Formula, Functional, Spacing [Å]
CaCO₃(101̄4) (calcite type) covered by Mo(110), ML-r2SCAN+rVV10, 2.19
TiSi(210) (FeB type) covered by Al₃Sc(111), ML-r2SCAN+rVV10, 1.98